| crystal | theory | unrelaxed work of separation W_sep [J m⁻²] |
|---|---|---|
| monolayer GeS on V(110) | ML-r2SCAN+rVV10 | 5.2 |